Learned estimates of DFT results for real and hypothetical materials (not calculations).

Calculations on TiAl₃/Si(110) with ML-r2SCAN with HSE06 band edges (remark: this method failed a lab check) yield an electron barrier of 0.38 eV.

Calculations on NbB₂/Si(111), with Te segregation with ML-r2SCAN with HSE06 band edges (remark: this method failed a lab check) yield an electron barrier of 0.29 eV.

Calculations on HfSi2 on 6H-SiC(000-1) with ML-r2SCAN with HSE06 band edges (remark: this method failed a lab check) yield an electron barrier of 1.45 eV.

Calculations on Zr3In on Si(001), with segregated In with ML-r2SCAN with HSE06 band edges (remark: this method failed a lab check) yield an electron barrier of 0.29 eV.

With ML-r2SCAN with HSE06 band edges, we obtain for Ti₃Ir/GaN(0001) (remark: this method failed a lab check) an electron barrier of 0.48 eV.

With ML-r2SCAN with HSE06 band edges, we obtain for Hf₂Pd/4H-SiC(0001̄) (remark: this method failed a lab check) an electron barrier of 1.00 eV.

With ML-r2SCAN with HSE06 band edges, we obtain for Hf₂Pd/Ge(001) (remark: this method failed a lab check) an electron barrier of 0.44 eV.

Calculations on MgLa/InAlP₂(110) with ML-r2SCAN with HSE06 band edges (remark: this method failed a lab check) yield an electron barrier of 0.89 eV.

Calculations on CrB on H-terminated diamond(001) with ML-r2SCAN with HSE06 band edges (remark: this method failed a lab check) yield an electron barrier of 4.91 eV.

With ML-r2SCAN with HSE06 band edges, we obtain for LaZn on GaAs(001) (remark: this method failed a lab check) an electron barrier of 0.24 eV.

Calculations on Ta₃B₄/β-Ga₂O₃(2̄01) with ML-r2SCAN with HSE06 band edges (remark: this method failed a lab check) yield an electron barrier of -0.02 eV.

Calculations on Mg/4H-SiC(0001) with ML-r2SCAN with HSE06 band edges (remark: this method failed a lab check) yield an electron barrier of 1.14 eV.

Calculations on HfSi on β-Ga2O3(100) with ML-r2SCAN with HSE06 band edges (remark: this method failed a lab check) yield an electron barrier of 0.09 eV.

With ML-r2SCAN with HSE06 band edges, we obtain for NbGa₃/ZnO(0001) (remark: this method failed a lab check) an electron barrier of -0.01 eV.

With ML-r2SCAN with HSE06 band edges, we obtain for Hf₃Rh₅/O-terminated diamond(001) (remark: this method failed a lab check) an electron barrier of 3.44 eV.

Calculations on LaPt₅/ZnSe(001) with ML-r2SCAN with HSE06 band edges (remark: this method failed a lab check) yield an electron barrier of 1.15 eV.

Calculations on PtPb₄/c-BN(001) with ML-r2SCAN with HSE06 band edges (remark: this method failed a lab check) yield an electron barrier of 3.07 eV.

With ML-r2SCAN with HSE06 band edges, we obtain for HfNi₂Si₂/AlN(0001̄) (remark: this method failed a lab check) an electron barrier of 2.14 eV.

Calculations on Cr₃Si/O-terminated diamond(110) with ML-r2SCAN with HSE06 band edges (remark: this method failed a lab check) yield an electron barrier of 3.09 eV.

Calculations on YCu₂/Si(111), with As segregation with ML-r2SCAN with HSE06 band edges (remark: this method failed a lab check) yield an electron barrier of 0.31 eV.

Calculations on Zr₂Ni/BP(001) with ML-r2SCAN with HSE06 band edges (remark: this method failed a lab check) yield an electron barrier of 0.92 eV.

With ML-r2SCAN with HSE06 band edges, we obtain for PtSi/H-terminated diamond(110) (remark: this method failed a lab check) an electron barrier of 4.91 eV.

Calculations on NiZn/AlN(0001) with ML-r2SCAN with HSE06 band edges (remark: this method failed a lab check) yield an electron barrier of 2.56 eV.

Calculations on TiCr₂/β-Ga₂O₃(001) with ML-r2SCAN with HSE06 band edges (remark: this method failed a lab check) yield an electron barrier of 0.07 eV.

With ML-r2SCAN with HSE06 band edges, we obtain for AuAl₂/β-Ga₂O₃(2̄01) (remark: this method failed a lab check) an electron barrier of -0.25 eV.

With ML-r2SCAN with HSE06 band edges, we obtain for Nb₃Ga₂/SiGe(001) (remark: this method failed a lab check) an electron barrier of 0.53 eV.

With ML-r2SCAN with HSE06 band edges, we obtain for RuO₂/AlN(101̄0) (remark: this method failed a lab check) an electron barrier of 3.65 eV.

With ML-r2SCAN with HSE06 band edges, we obtain for CuS/CdS(101̄0) (remark: this method failed a lab check) an electron barrier of 0.61 eV.

Calculations on PdCu₃/AlGaN₂(0001) with ML-r2SCAN with HSE06 band edges (remark: this method failed a lab check) yield an electron barrier of 1.97 eV.

Calculations on MgRh on N-terminated diamond(110) with ML-r2SCAN with HSE06 band edges (remark: this method failed a lab check) yield an electron barrier of 2.51 eV.

Calculations on Ir₂P/AlGaN₂(0001) with ML-r2SCAN with HSE06 band edges (remark: this method failed a lab check) yield an electron barrier of 1.76 eV.

Calculations on PtSb on diamond(111) with ML-r2SCAN with HSE06 band edges (remark: this method failed a lab check) yield an electron barrier of 4.19 eV.